Estimates, from a fitted model

Table. ML-estimated C33 [GPa].
CoCl: 47.8
CeMnO3: 270
Fe0.99Mg0.01NO3 [R-3c]: 99
B2Co: 500
LuRh2CB2: 332
W0.9Sn0.1S2: 58
La0.3Ca0.7Rh2P2: 246
Ir0.46Cr0.54O2: 546
AlSe: 32.2
Tl3AsTe3 [R3m]: 29.6
Sr0.035Zr0.0333Ta0.0018Ga0.93N: 320
Sr(HO)2 [P-3m1]: 35.2
TiV6TeO19: 98
BClF: 14.7
La3Nb2N5S2 [I4/mmm]: 203
GaAs0.96P0.04O4: 99
DyAsS4: 85
K3LiCr2O8: 56
MoC: 818
TaSbO5: 344
Ni0.08Os0.92: 727
RbNiMn2FeF9: 119
CoSnGeF8: 55
CeRu2P2: 161